Values estimated by a neural network for materials that may not exist (not calculations)

We ran ML-HSE06 with spin-orbit coupling on Li₆Zn₃Si₃As₄S₃₀ (#82) and found that its predicted energy gap is 3.08 eV.
When Mg₂InAsTe₂ (#186) is calculated with ML-HSE06, the predicted energy gap is 1.85 eV.
We ran ML-HSE06 on Pr₂ZrS₅ (#62) (remark: 4f levels left out) and found that its predicted energy gap is 1.87 eV.
We ran ML-PBE0 on CoBF5 (Immm) and found that its predicted energy gap is 5.97 eV.
We ran ML-HSE06 on Na₄Sr₇Nb₂O₉ (#82) and found that its predicted energy gap is 0.09 eV.
We ran ML-HSE06 on Sr₂AgAuSb₂ (#187) and found that its predicted energy gap is 0.00 eV.
We ran ML-HSE06 on Te2(PO4)3 (P21/c) and found that its predicted energy gap is 0.78 eV.
We ran ML-HSE06 on Zn2Sn3O8 (R-3m) and found that its predicted energy gap is 3.24 eV.
When AgInCr4S8 (C2/c) is calculated with ML-GW (G0W0@r²SCAN), the predicted energy gap is 1.53 eV.
When Cr₄NiTe₁₂Ru (#63) is calculated with ML-HSE06, the predicted energy gap is 0.00 eV.
When CuCd₃TbSe₅ (#5) is calculated with ML-HSE06 (remark: 4f levels left out), the predicted energy gap is 1.47 eV.
We ran ML-HSE06 on Al₈GaHg₈B₇S₃₂ (#2) and found that its predicted energy gap is 2.84 eV.
We ran ML-HSE06 on ZrV₂Te₆ (#12) and found that its predicted energy gap is 0.00 eV.
When LiLa₃Y₃Al₃S₁₄ (#1) is calculated with ML-evGW0, the predicted energy gap is 3.84 eV.
When FePdO2 (R-3m) is calculated with ML-HSE06, the predicted energy gap is 0.00 eV.
When ordered AgGa₀.₈₇₅Al₀.₁₂₅TeSe (#1) is calculated with ML-HSEsol, the predicted energy gap is 1.39 eV.
When BaCdGeS₄ (#40) is calculated with ML-G0W0 with spin-orbit coupling, the predicted energy gap is 4.04 eV.
When Al₆Te₂S₁₃ (#189) is calculated with ML-HSE06, the predicted energy gap is 2.23 eV.
We ran ML-HSE06 on Be(NH₃)B₃H₈ (#62) and found that its predicted energy gap is 7.33 eV.
When NaCdVO₄ (#62) is calculated with ML-HSE06, the predicted energy gap is 4.76 eV.
We ran ML-HSEsol on CdMg₃Zn₈Te₁₂ (#1) and found that its predicted energy gap is 2.33 eV.
When Lu₂Mo₅O₁₃ (#2) is calculated with ML-HSE06, the predicted energy gap is 1.33 eV.
We ran ML-HSE06 on YSeO₄Br (#12) and found that its predicted energy gap is 3.74 eV.
We ran ML-HSE06 on Ag₃HgF₈ (#21) and found that its predicted energy gap is 2.06 eV.
When CsBaSb (#122) is calculated with ML-HSE06 with spin-orbit coupling, the predicted energy gap is 1.38 eV.
We ran ML-DD-r²SCANH with spin-orbit coupling on K₂BeSiS₄ (#13) and found that its predicted energy gap is 5.50 eV.
We ran ML-HSEsol on LiBeIn4SbAs4 (I-4) and found that its predicted energy gap is 0.93 eV.
When YAl₁₅N₁₆ (#176) is calculated with ML-HSE06, the predicted energy gap is 4.72 eV.
When NaNdTe₂ (#166) is calculated with ML-GW (G0W0@r²SCAN) (remark: 4f levels left out), the predicted energy gap is 2.29 eV.
We ran ML-HSE06 on MgSn3P7Pt6 (P-6) and found that its predicted energy gap is 0.00 eV.
We ran ML-HSE06 on Ga₆TaVS₈ (#115) and found that its predicted energy gap is 1.15 eV.
We ran ML-DD-r²SCANH with spin-orbit coupling on Ca₂InCu₃S₉ (#131) and found that its predicted energy gap is 1.45 eV.